## C$_4$H$_6$HgN$_8$S$_2$(001) surface (No. 14), from the bulk band edges
ML-HSE06 results
IP: 6.84 eV

## triclinic Ni2CuTeO6 (P1, triclinic), (1 0 -1) facet, from the bulk band edges
ML-r2SCAN+U results
IP: 6.16 eV